{"compound": "Pd2Ag8Au", "space_group": "C2/m", "method": "ML-DFT-r2SCAN", "V/N [A^3/atom]": 17}
{"compound": "Eu₂MoO₆", "space_group": "P4₂/mnm", "method": "ML-HSE06, on the structure from r2SCAN, of the electrons alone, at long wavelengths", "refractive index anisotropy (Δn)": 0.05}
{"compound": "LaMg₂Ag₂", "space_group": "P4/mmm", "method": "ML-DFT-r2SCAN", "optical absorption per unit volume of a small spherical particle in water between 700 and 1350 nm [μm²/μm³]": 4.5}
{"compound": "Cs₄Te₂Se₃S", "space_group": "Pm", "method": "ML-r2SCAN+rVV10", "magnetization M [μ_B/atom]": 0.00}
{"compound": "AlSb/MgS interface on a (110) In₀.₇₅Ga₀.₂₅As substrate", "method": "ML-HSE06 + SOC", "estimated energy gap of AlSb [eV]": 1.1}
{"compound": "ScMg2In", "space_group": "Fm-3m", "method": "ML-DFT-r2SCAN", "optical absorption per unit volume of a small spherical particle in water between 700 and 1350 nm [μm²/μm³]": 5.3}
{"compound": "cubic Li₃NbO₄(110)/PdBr₂(0001) [R3̄m] stack", "method": "ML-r2SCAN+rVV10", "interfacial dipole [eV]": 0.1}
{"compound": "RbBiMgSe₃", "space_group": "P2₁/m", "system": "neutral selenium vacancy (VSe)", "method": "ML-r2SCAN+rVV10", "M_tot(with vacancy) − M_tot(pristine) [μB]": 0.00}
{"compound": "La₂NiIn₃Al₄", "space_group": "P4̄m2", "method": "ML-DFT-r2SCAN", "free-carrier plasma energy without interband screening [eV]": 3.0}
{"compound": "VCoNiPd", "space_group": "Pmmm", "method": "ML-DFT-r2SCAN", "remark": "probably metallic, and in good metals electrons carry most of the heat", "glass limit of κ_lat [W/(m K)]": 1.3}
{"compound": "C₉H₉Cl₂N₃O₃S", "space_group": "P1̄", "method": "ML-r2SCAN+rVV10 shifted to the HSE06 gap", "estimated blueshift of the absorption onset from the bandgap [eV]": 0.06}
{"compound": "Li₂ZnSe₂", "space_group": "C2", "method": "ML-r2SCAN+rVV10 shifted to the HSE06 gap", "refractive index at 589 nm": 2.3}